According to ML-r²SCAN, BRhRu2Sc (space group P4/mmm, #123) has a crystal density of 8.83 g/cm3.
At the ML-r²SCAN level, AlCeHf (space group Pnma, #62) shows a Debye temperature θD of 241 K.
According to ML-r²SCAN, HfCu2Ca (space group Fm-3m) has a solar absorptivity of the opaque material of 42.6 %.
According to ML-r2SCAN+U+rVV10 and HSE06, F4Pd (space group P2_1/c, #14) has a highest polar LO phonon frequency of 707 cm^-1.